Rough figures, taken from calculations and perturbed at random.

Estimated segregation energy per defect for a Σ9(221) grain boundary in Rh with S in hole 1 (approximate r²SCAN (Ansatz, on a learned potential's structure, mesh ang: 32)): -1.17 eV.
[approximate r²SCAN+rVV10] The work of separation for the cubic titanium nitride (100)/monoclinic zirconium triselenide (001) interface (remark: this method failed a lab check: work of separation) is about 1.15 J/m².
Turning to Ga on Cd's site next to Na on Cd's site in zinc-blende CdTe (F-43m), the approximate HSE06 hybrid DFT binding energy (positive if they attract) (between neutral defects) amounts to 1.51 eV.
According to approximate HSE06 hybrid DFT, the binding energy (positive if they attract) (N_O(+1) + v_O(+2) → N_O–v_O(+3)) for the N–vacancy complex (N_{O}–V_{O}) in β-Ga2O3 equals about -0.36 eV.
The value we adopt for the approximate r2SCAN meta-GGA segregation energy (from the interior of Si0.75Ge0.25) of an interstitial Na atom at the Si0.75Ge0.25-on-Si(001) interface (0.84·10¹⁴ at./cm²) (remark: the alloy is an ordered stand-in) is 0.05 eV.
For the migration barrier (along [1 0 0]) of interstitial Ca (Ca_{i}) diffusion in ordered Hf0.5Zr0.5O2 (Pc, ordered ferroelectric, q = +2) (remark: r2SCAN's barrier changed by +0.34 eV from the smaller supercell to the larger, so it may not be converged in the cell's size), approximate HSE06 hybrid DFT yields 1.9 eV.
For a system consisting of Bi_As or Bi_P at the In0.5Ga0.5P/GaAs(001) interface (0.78·10¹⁴ at./cm²), the approximate r2SCAN meta-GGA segregation energy (from the interior of GaAs) is about 0.00 eV.
In this work, the transition level above valence band (0/-1) for the S–F complex (S_{C}–F_{i}) in 4H-CSi at the approximate r2SCAN meta-GGA level is 2.93 eV.
The table lists the approximate r²SCAN+rVV10 with HSE06 band edges valence offset (film less substrate) for hexagonal lithium peroxide (0001) covered by cubic boron phosphide (111)B as 0.1 eV.
The table lists the approximate HSE06 hybrid DFT binding energy (positive if they attract) (between neutral defects) for Ga on Sn's site next to Ga on Sn's site in α-SnO (P4/nmm) as 0.04 eV.
